1. C2/c Cu6Sn5(001) on C2/m TaTe2(20-1): ML-r2SCAN+rVV10 (remark: this method failed a lab check) ideal work of separation 0.76 J m-2
2. Fm-3m Li2Se(111) on a Pm-3m YAg(111) substrate: ML-r2SCAN+rVV10 (remark: this method failed a lab check) ideal work of separation 1.09 J m-2
3. P63/mmc Os(0001) on a P3221 SiO2(10-10) substrate: ML-r2SCAN+rVV10 (remark: this method failed a lab check) ideal work of separation 2.77 J m-2
4. Fm-3m Cu(100) on Pm-3m CsPbCl3(100): ML-r2SCAN+rVV10 (remark: this method failed a lab check) ideal work of separation 0.69 J m-2
5. P6/mmm YSi2(10-10) on an Imma BaAg2(011) substrate: ML-r2SCAN+rVV10 (remark: this method failed a lab check) ideal work of separation 1.41 J m-2
6. P6/mmm CoSn(10-10) on a C2/c SnNb2O6(100) substrate: ML-r2SCAN+rVV10 (remark: this method failed a lab check) ideal work of separation 1.09 J m-2
7. I4/mmm Ba2ZrS4(110) on a Pnma GeS(100) substrate: ML-r2SCAN+rVV10 (remark: this method failed a lab check) ideal work of separation 0.32 J m-2
8. Pm-3m YMg(100) on I4mm Pb2ZrTiO6(110) [perovskite (100)]: ML-r2SCAN+rVV10 (remark: this method failed a lab check) ideal work of separation 3.25 J m-2
9. Fm-3m RbBr(110) on a Fd-3m Si(111) substrate: ML-r2SCAN+rVV10 (remark: this method failed a lab check) ideal work of separation 0.62 J m-2
10. Pnma Fe3C(010) on F-43m InP(110): ML-r2SCAN+rVV10 (remark: this method failed a lab check) ideal work of separation 2.47 J m-2
11. Pa-3 RuTe2(100) on an Amm2 BaTiO3(100) substrate: ML-r2SCAN+rVV10 (remark: this method failed a lab check) ideal work of separation 0.53 J m-2
12. P213 PdGa(100) on a R-3m KPrTe2(10-14) substrate: ML-r2SCAN+rVV10 (remark: this method failed a lab check) ideal work of separation 0.91 J m-2
13. R-3m KLaO2(10-14) on a P63/mmc CuAlO2(10-10) substrate: ML-r2SCAN+rVV10 (remark: this method failed a lab check) ideal work of separation 0.66 J m-2
14. Fddd TiGe2(010) on a Cmcm CsCuO(010) substrate, coincidence cell 3: ML-r2SCAN+rVV10 (remark: this method failed a lab check) ideal work of separation 0.41 J m-2
15. R-3m LiRhO2(10-14) on I4/mmm Sr4As2O(001): ML-r2SCAN+rVV10 (remark: this method failed a lab check) ideal work of separation 1.38 J m-2
16. Cmcm ZrSi2(021) on a P-31m Ta2N(10-10) substrate: ML-r2SCAN+rVV10 (remark: this method failed a lab check) ideal work of separation 3.30 J m-2